Estimated by a model fitted to DFT

ML-predicted r2SCAN+rVV10 predicts that Fm-3m TiN(100) on Fd-3m LiGa(100) has an ideal work of separation of 1.72 J m-2.
ML-predicted r2SCAN+rVV10 gives Pnma TaVO5(100) on P42/nmc HfO2(001) an ideal work of separation of 0.44 J m-2.
ML-predicted r2SCAN+rVV10 predicts that Pm-3m LaPb3(100) on Pnma TiB(001) has an ideal work of separation of 2.29 J m-2.
ML-predicted r2SCAN+rVV10 gives P63mc MoN(10-10) on Pm-3m NbRh3(100) an ideal work of separation of 4.95 J m-2.